# ML estimates for possibly hypothetical materials (not first-principles results)

[ML-r2SCAN+rVV10 with HSE06 band edges] I-42d CdSnAs2(110)/Pnma Sb2Se3(100) interface, lattice match 2: valence offset (film less substrate) = 0.67 eV
[ML-HSE06] Ga6La5 (space group Fmmm, No. 69): estimated band gap = 0.00 eV